{"compound": "Pt12Co6Sn", "space_group": "R-3", "method": "ML-r²SCAN", "formation energy [eV per atom]": -0.11}